These calculated values have been blurred a little, so none is exact

approximate r2SCAN run on anatase titanium(IV) oxide, diffusion of interstitial lithium, singly positive finished: barrier to long-range migration in three dimensions = 0.59 eV